ML-r²SCAN gives YCuSe2 (Pnma) (temperature: 300) an average lattice thermal conductivity κ$_{L}$ at 300 K without isotope scattering (Boltzmann transport equation, r2SCAN) of 1.3 W/mK.
ML-HSE06 with spin–orbit coupling predicts that Al0.375Ga0.625Sb/Zn0.875Mg0.125S0.375Te0.625 on InP(110) (remark: this method failed a lab check) has a ΔE$_{v}$ (first layer relative to the second layer) of 1.3 eV.
ML-r²SCAN predicts that Ca$_{2}$Au$_{2}$Al (C2/m) has an unscreened plasma frequency of 3.6 eV.
ML-HSE06 with spin–orbit coupling gives AlAs0.875P0.125/AlAs0.8125Sb0.1875 on GaSb(110) (remark: this method failed a lab check) a ΔE$_{c}$ (second layer relative to the first layer) of 0.2 eV.
ML-r²SCAN predicts that a (201) slab of Sr$_{5}$Sn$_{2}$P$_{6}$ (Pbam) (from the bulk band edges) has a VBM depth below vacuum of 3.2 eV.
ML-r²SCAN gives La$_{3}$Nb on amorphous Al$_{2}$O$_{3}$ (remark: a learned potential made the glass) an unrelaxed W$_{ad}$ of 3.1 J/m2.
ML-r²SCAN predicts that V$_{3}$Cu$_{2}$ (Fmmm) has a formation energy of 0.0 eV/atom.
ML-r2SCAN+rVV10 predicts that a film of TaIr$_{3}$(100) [Pm$\bar{3}$m] on SiS$_{2}$(100) [Ibam], fit 4 (remark: this method failed a lab check) has a work of separation of 2.3 J/m2.
ML-HSE06 gives SrPr$_{2}$Al$_{2}$O$_{7}$ (I4/mmm) a high-frequency dielectric constant ε$_{∞}$ of 3.9.
ML-r²SCAN gives BaAlSbSe (Pca2$_{1}$) a compression modulus of 38 GPa.
ML-r2SCAN+rVV10 gives a (201) slab of NbVSe$_{6}$ (Pm) a surface formation energy of 0.2 J/m2.
ML-r2SCAN+rVV10 gives Ca$_{2}$Cd$_{3}$Si$_{10}$Ge$_{2}$As$_{4}$ (Pnma) (calculated at 300 K) an isotopically pure κ$_{ph}$ of 2.9 W/mK.